Neural-network predictions for real and hypothetical materials (not calculations).

ML-r²SCAN+rVV10 run on Cs₂In₂As₃ (C2/m, No. 12) (remark: without LO-TO splitting) finished: ω_max(Γ) = 240 1/cm
ML-r2SCAN run on (SiO₂)₀.₆₈₄(MgO)₀.₂₄₆(B₂O₃)₀.₀₇ glass (remark: a learned potential made the glass) finished: ε(0) = 5.0